Machine-learning estimates:

Calculations on Ba4Sr2La3F21 in R3m, rhombohedral with ML-DFT-r2SCAN yield an atomisation energy per atom of 5.7 eV per atom. With ML-r2SCAN+rVV10 shifted to the HSE06 gap, we obtain for GeH12C4N2F6 in P31m, trigonal a direct absorption onset at α = 10 μm⁻¹ of 8.5 eV. With ML-DFT-r2SCAN, we obtain for Hf8Al2ZnAsC4 in P-62m, hexagonal a lowest plasmon energy ħω_pl of 18 eV. With ML-DFT-r2SCAN, we obtain for Sn3In3O7F in Pna2_1, orthorhombic a m_e* (DOS) of 1.0 m_e. Calculations on Sr3ZrTiO7 in I4mm, tetragonal with ML-r2SCAN+U yield a phonon cutoff frequency of 874 cm⁻¹. With ML-DFT-r2SCAN, we obtain for NaBe2(BS3)F2 in R32, rhombohedral a vibrational contribution to the free energy at 600 K of -50 meV/atom. Calculations on I4/m Ba2CaWO6(112) on Cmce BaB2Se6(001) with ML-r2SCAN+rVV10 yield an interface dipole potential of -0.9 eV. Calculations on amorphous Te62Nb24Fe14 oxide with ML-r2SCAN+rVV10 (remark: a learned potential made the glass) yield an average bond length d_avg of 1.97 Å.